MnZr(AsO4)2 (I-4m2) by ML-r²SCAN+U -> D_calc 5.02 g/cc
Ti5Mg3 (P63/mcm) by ML-DFT-r2SCAN -> average phonon wavenumber 201 cm⁻¹
Hf3Ti2NbZn4 (P4/mmm) by ML-DFT-r2SCAN -> g(E_F) 0.617 per eV per atom
HfTiSnP (P6_3mc) by ML-DFT-r2SCAN -> absorption cross section per unit volume of a small sphere in water from 400 to 700 nm 13.5 μm²/μm³